## tetragonal AsCrO6Sn [P42nm]
ML-r2SCAN+U and HSE06 results
static k value: 12

## triclinic O8Sb2Zn3 [P-1]
ML-r2SCAN and HSE06 results
static k value: 11

## tetragonal CdClK4O15V5 [P4]
ML-r2SCAN+U and HSE06 results
static k value: 11

## rhombohedral O6Pb2SnTi [R3m]
ML-HSE06 results
static k value: 106

## cubic Cl8CuLi7 [Fm-3m]
ML-r²SCAN results
static k value: 14

## orthorhombic Na2O7SU [Ama2]
ML-r²SCAN results
static k value: 9

## trigonal Bi4Ge6Sc2Te15 [P-3m1]
ML-r2SCAN and r2SCAN+rVV10 results
static k value: 124

## Mg3HgTe4 [P-43m]
ML-HSEsol results
static k value: 10

## Sr2AlWO6 [P31]
ML-r2SCAN+U and HSE06 results
static k value: 22

## Fe4SnGe3F24 [I4/m]
ML-r2SCAN+U and HSE06 results
static k value: 7

## trigonal AmFeO6Te [P-31c]
ML-r2SCAN+U and HSE06 results
static k value: 15

## BaSrCa2Sb2Te [I4mm]
ML-r2SCAN and r2SCAN+rVV10 results
static k value: 18

## rhombohedral GeSr2 [R-3m]
ML-HSE06+D3 results
static k value: 19

## tetragonal AlLa2N5W [P4/nmm]
ML-r²SCAN results
static k value: 33

## rhombohedral B6CdO13Zn3 [R3m]
ML-r²SCAN results
static k value: 8

## triclinic Ba6Hg3S7Se8Sn3 [P-1]
ML-r2SCAN and r2SCAN+rVV10 results
static k value: 15